formula; symmetry; functional; result
ScPdBa2P2; P-6m2; ML-r²SCAN; least unscreened plasma energy over polarisations 0.71 eV
Pd2Mg5Rh4; P2/m; ML-r²SCAN; colour CIELAB (L*) 80.8
Sn2AuTi2; P4/mbm; ML-r²SCAN; unscreened plasma energy of free electrons 2.10 eV
Fe4Pt2AlGa; P-4m2; ML-r²SCAN; magnetisation 1.251 T
YAcOTe2; P4/nmm; ML-HSE06; predicted least direct gap 0.80 eV
HfSi2O6; C2; ML-r²SCAN; reflectance below the gap 0.0573
BiYSbO6; P-31c; ML-r²SCAN; colour CIELAB (L*) 48.4
SnCuTi4; C2/m; ML-r²SCAN; mean sound speed 3.35 km/s
Pt3Co2Mn8O26; P-31m; ML-r²SCAN+U shifted to the HSE06 gap; predicted onset above band gap 0.128 eV
Mo3NpSr2Fr3O15; Cmm2; ML-r²SCAN+U; predicted least direct gap 1.87 eV
SrRh6As4; P-6m2; ML-r²SCAN; interband ε2 (1.5 eV) 21.7
Os2SrSb2; I4/mmm; ML-r²SCAN; density 10.2 g/cm³